Machine-learning estimates, not calculations

orthorhombic CaSc2O4(001) covered by cubic HfC(100) was studied in ML-r2SCAN+rVV10 (remark: this method failed a lab check: work of separation), where its separation work equals 1.71 J/m².

Ag(111) on Mo-ended Mo3Si(110) (A15 structure) was studied in ML-r2SCAN+rVV10 (remark: this method has passed no lab check, and failed one on pairs that react), where its ideal work of separation (W_sep) equals 2.71 J/m².

Fm-3m Ag(111) on P-4m2 Ga2AsP(001) [zincblende (100)] was studied in ML-r2SCAN+rVV10 (remark: this method failed a lab check: work of separation), where its separation work equals 1.23 J/m².

spinel Mg2GeO4(110) covered by tetragonal V3B2(110) was studied in ML-r2SCAN+rVV10 (remark: this method failed a lab check: work of separation), where its separation work equals 3.57 J/m².

Fm-3m Th(111) on F-43m BAs(110) was studied in ML-r2SCAN+rVV10 (remark: this method failed a lab check: work of separation), where its separation work equals 2.83 J/m².

Within ML-r2SCAN+rVV10, orthorhombic SrBi2Ta2O9(100) covered by hexagonal WN(10-10) (remark: this method failed a lab check: work of separation) is found to have a separation work of 0.99 J/m².

Within ML-r2SCAN+rVV10, cubic ErAuSn(110) covered by monoclinic Bi2In4S9(001) is found to have a separation work of 1.7 J/m².

hexagonal Ni3N(11-21) covered by fcc Pb(111) was studied in ML-r2SCAN+rVV10, where its separation work equals 2.25 J/m².